Estimated by a model fitted to DFT

| Crystal | Space group | Case | Method | Remark | Transition level above valence band (+1/0) [eV] |
|---|---|---|---|---|---|
| 4H-SiC | P63mc | B on C's site next to S on Si's site | ML-HSE06 hybrid DFT | shallow levels aren't counted | 2.57 |